Machine-learning estimates, not calculations

monoclinic hafnium oxide, Be$_\text{Hf}$-Be$_\text{Hf}$ by ML-estimated hybrid DFT (HSE06) (remark: shallow levels aren't counted) => (−1/−2) thermodynamic transition level below the conduction band edge 3.95 eV